Surrogate-model predictions

crystal, method, remark, work of separation [J/m²]
Pnma Cr3C(010) on I41/amd tin(100), ML-estimated r2SCAN+rVV10, -, 3.56
Pmmn copper germanide (001) on Fm-3m zirconium carbide (100), ML-estimated r2SCAN+rVV10, -, 2.14
P213 cobalt monosilicide (111) on P-3m1 platinum diselenide (0001), ML-estimated r2SCAN+rVV10, -, 2.18
P21/m Ta2Se3(10-1) on R-3c gallium fluoride (01-12), ML-estimated r2SCAN+rVV10, this method failed a lab check: work of separation, 0.46
I-42d cadmium tin arsenide (100) on Pnnm OsAs2(101), ML-estimated r2SCAN+rVV10, -, 1.54
P-3m1 ThCu2P2(10-11) on Pnma molybdenum trioxide (100), ML-estimated r2SCAN+rVV10, -, 1.25
F-43m gallium antimonide (111)A on Pnma germanium monosulfide (100), ML-estimated r2SCAN+rVV10, -, 0.43
P-421c tetrapalladium sulfide (110) on P42/mnm cobalt(II) fluoride (101), ML-estimated r2SCAN+rVV10, this method failed a lab check: work of separation, 1.09
Pm-3m PdCu3(110) on P63/mmc NiAs(10-10), ML-estimated r2SCAN+rVV10, -, 2.64
Pm-3m SrHg(100) on I4/mmm SrGa4(112), ML-estimated r2SCAN+rVV10, -, 1.31
P6/mmm yttrium disilicide (11-20) on P-3m1 lanthanum oxysulfide (0001), ML-estimated r2SCAN+rVV10, this method failed a lab check: work of separation, 1.35
Fm-3m LaP(100) on P63/mmc YCuO2(11-22), ML-estimated r2SCAN+rVV10, -, 1.63
Pmmm potassium aurate (001) on R-3m RbTmO2(0001), ML-estimated r2SCAN+rVV10, -, 0.71
F-43m aluminum antimonide (111)B on P63/mmc Al5C3N(0001), ML-estimated r2SCAN+rVV10, -, 0.8
Sb(0001) on NaF(001) (rock salt structure), ML-estimated r2SCAN+rVV10, this method failed a lab check: a work of adhesion's change between two substrates, 0.19
P63/mcm pentatitanium trisilicide (10-10) on P-62m tantalum nitride (10-11), ML-estimated r2SCAN+rVV10, -, 3.97
Pmmn ruthenium diboride (001) on Pm-3m cobalt aluminide (100), ML-estimated r2SCAN+rVV10, -, 5.46
P6/mmm ThNi2(0001) on P-421m BaS3(100), ML-estimated r2SCAN+rVV10, this method failed a lab check: work of separation, 3.95
Cmcm Fe3Al2Si4(021) on Fm-3m palladium(111), ML-estimated r2SCAN+rVV10, -, 4.51
P-3m1 HfTe2(0001) on Fmmm Rb2P3(111), ML-estimated r2SCAN+rVV10, this method failed a lab check: work of separation, 0.46
Fd-3m ZrW2(110) on Pna21 ZnSiN2(010), ML-estimated r2SCAN+rVV10, this method failed a lab check: work of separation, 3.14
Pnnm calcium chloride (010) on C2/m manganese phosphorus trisulfide (001), ML-estimated r2SCAN+rVV10, -, 0.19
R-3m Bi4Se3(0001) on P63/mmc Hf(0001), ML-estimated r2SCAN+rVV10, -, 2.87
C2/m titanium monoxide (001) on F-43m gallium nitride (110), ML-estimated r2SCAN+rVV10, this method failed a lab check: work of separation, 2.83
Pm-3m TbMg(111) on P63/mmc rhenium(0001), ML-estimated r2SCAN+rVV10, -, 3.15
beryllium(0001)–β-gallia-type alumina(100) interface, ML-estimated r2SCAN+rVV10, this method failed a lab check: a work of adhesion's change between two substrates, 0.4
P63/mcm Zr5Al3C(10-10) on P6/mmm LaCu2(10-11), ML-estimated r2SCAN+rVV10, -, 2.47
P-3m1 titanium ditelluride (0001) on I41/amd hafnium silicate (101), ML-estimated r2SCAN+rVV10, this method failed a lab check: work of separation, 0.47
P63/mmc Pt2Si3(0001) on R-3m Bi2Te3(0001), ML-estimated r2SCAN+rVV10, this method failed a lab check: work of separation, 0.99
R-3m Sb(0001) on F-43m InAs(111)A, ML-estimated r2SCAN+rVV10, this method failed a lab check: work of separation, 0.45
I41/amd MoB(001) on F-43m InSb(100), ML-estimated r2SCAN+rVV10, this method failed a lab check: work of separation, 1.66
Pm-3m ZrIr3(111) on R-3 In6WO12(0001), ML-estimated r2SCAN+rVV10, this method failed a lab check: work of separation, 1.87